At the ML-r2SCAN and r2SCAN+rVV10 level, Sr2SiTe2Se2 [P21/m] shows a static dielectric constant of 13.4.